Estimates for ideal, clean interfaces

Ir(111)/N-ended Ti3AlN(001) by ML-estimated r2SCAN+rVV10 (remark: this method has passed no lab check, and failed one on pairs that react) -> reversible work per unit area to separate the interface into two free surfaces 4.63 J/m2
orthorhombic Ru4Si3(001)/tetragonal PtS(110) by ML-estimated r2SCAN+rVV10 (remark: this method failed a lab check: work of separation) -> work per unit area to separate the interface into two free surfaces 2.65 J/m2
cubic CoSi(111)/hexagonal Cd(10-10) by ML-estimated r2SCAN+rVV10 -> work per unit area to separate the interface into two free surfaces 2.4 J/m2
Zr(0001)/N-ended ε-TaN-structured TaN(11−21) by ML-estimated r2SCAN+rVV10 (remark: this method has passed no lab check, and failed one on pairs that react) -> reversible work per unit area to separate the interface into two free surfaces 4.46 J/m2
I4/mmm Gd2BiO2(001) on I4/mmm XeF2(101) by ML-estimated r2SCAN+rVV10 (remark: this method failed a lab check: work of separation) -> work per unit area to separate the interface into two free surfaces 6.23 J/m2
hexagonal Nb4AlC3(0001)/trigonal TiTe2(0001) by ML-estimated r2SCAN+rVV10 -> work per unit area to separate the interface into two free surfaces 1.86 J/m2
Fd-3m LaPt2(111) on P3121 GaPO4(0001) by ML-estimated r2SCAN+rVV10 (remark: this method failed a lab check: work of separation) -> work per unit area to separate the interface into two free surfaces 3.45 J/m2
P63/m AcCl3(10-10) on Pnnm PtO2(100) by ML-estimated r2SCAN+rVV10 -> work per unit area to separate the interface into two free surfaces 1.16 J/m2
C2/m Lu2Si2O7(010) on P42/mnm MgF2(101) by ML-estimated r2SCAN+rVV10 -> work per unit area to separate the interface into two free surfaces 0.92 J/m2
Pnnm CaCl2(110) on Fm-3m PbF2(110) by ML-estimated r2SCAN+rVV10 -> work per unit area to separate the interface into two free surfaces 0.52 J/m2
V(110)/quartz-structured GeO2(0001) by ML-estimated r2SCAN+rVV10 (remark: this method failed a lab check: a work of adhesion's change between two substrates) -> reversible work per unit area to separate the interface into two free surfaces 2.9 J/m2
Pnma Sr3GeO(010) on I41/a CaWO4(001) by ML-estimated r2SCAN+rVV10 -> work per unit area to separate the interface into two free surfaces 1.05 J/m2
hexagonal AuSn(10-10)/tetragonal Sr2ZnN2(001) by ML-estimated r2SCAN+rVV10 (remark: this method failed a lab check: work of separation) -> work per unit area to separate the interface into two free surfaces 0.87 J/m2
Ta(110)/α-cristobalite-structured SiO2(001) by ML-estimated r2SCAN+rVV10 (remark: this method failed a lab check: a work of adhesion's change between two substrates) -> reversible work per unit area to separate the interface into two free surfaces 2.98 J/m2
tetragonal K2PtCl4(001)/monoclinic HfZrO4(001) [ferroelectric hafnia (100)] by ML-estimated r2SCAN+rVV10 -> work per unit area to separate the interface into two free surfaces 0.31 J/m2
tetragonal Pt2Si(101)/tetragonal Co2B(101) by ML-estimated r2SCAN+rVV10 -> work per unit area to separate the interface into two free surfaces 3.41 J/m2
P63/mmc La(0001) on R-3m Sr2NBr(0001) by ML-estimated r2SCAN+rVV10 (remark: this method failed a lab check: work of separation) -> work per unit area to separate the interface into two free surfaces 0.92 J/m2
hexagonal Pm(0001)/cubic Mo3Ga(111) by ML-estimated r2SCAN+rVV10 -> work per unit area to separate the interface into two free surfaces 3.47 J/m2
Pm-3m MgAg(100) on Pm-3m Ca3SnO(110) by ML-estimated r2SCAN+rVV10 (remark: this method failed a lab check: work of separation) -> work per unit area to separate the interface into two free surfaces 1.41 J/m2
cubic HfRu(100)/hexagonal ZnS(10-10) by ML-estimated r2SCAN+rVV10 (remark: this method failed a lab check: work of separation) -> work per unit area to separate the interface into two free surfaces 2.15 J/m2
cubic LiGa(110)/cubic HfPdSn(110) by ML-estimated r2SCAN+rVV10 (remark: this method failed a lab check: work of separation) -> work per unit area to separate the interface into two free surfaces 2.75 J/m2
hexagonal Cd(0001)/hexagonal Ta5N6(0001) by ML-estimated r2SCAN+rVV10 -> work per unit area to separate the interface into two free surfaces 1.88 J/m2
P-3m1 HfTe2(0001) on I41/amd CaCrO4(110) by ML-estimated r2SCAN+rVV10 (remark: this method failed a lab check: work of separation) -> work per unit area to separate the interface into two free surfaces 0.23 J/m2
hexagonal MgB2(10-11)/rhombohedral Ga2O3(0001) by ML-estimated r2SCAN+rVV10 (remark: this method failed a lab check: work of separation) -> work per unit area to separate the interface into two free surfaces 1.91 J/m2
cubic NiMnSb(110)/orthorhombic TcP3(100) by ML-estimated r2SCAN+rVV10 (remark: this method failed a lab check: work of separation) -> work per unit area to separate the interface into two free surfaces 2.04 J/m2
tetragonal BaNb4O6(100)/SiO2(100) [P41212] by ML-estimated r2SCAN+rVV10 (remark: this method failed a lab check: work of separation) -> work per unit area to separate the interface into two free surfaces 2.72 J/m2
cubic ZrRu(100)/cubic Al(111) by ML-estimated r2SCAN+rVV10 -> work per unit area to separate the interface into two free surfaces 4.99 J/m2
Ce(001) on IrO2(101) (rutile structure) by ML-estimated r2SCAN+rVV10 (remark: this method has passed no lab check, and failed one on pairs that react) -> reversible work per unit area to separate the interface into two free surfaces 5.68 J/m2
hexagonal Hf(10-10)/hexagonal Zr(10-11) by ML-estimated r2SCAN+rVV10 -> work per unit area to separate the interface into two free surfaces 3.64 J/m2
orthorhombic BaCl2(100)/cubic BaSe(100) by ML-estimated r2SCAN+rVV10 -> work per unit area to separate the interface into two free surfaces 0.49 J/m2
orthorhombic Cr3C2(100)/tetragonal TiAl(001) by ML-estimated r2SCAN+rVV10 -> work per unit area to separate the interface into two free surfaces 6.05 J/m2
Pm-3m BaSnO3(100) on I-4 Cu2ZnGeTe4(001) by ML-estimated r2SCAN+rVV10 -> work per unit area to separate the interface into two free surfaces 1.61 J/m2